Zr5Si3Ru(10-11) surface [#193]
functional: ML-GGA-PBEsol
work function: 3.6 eV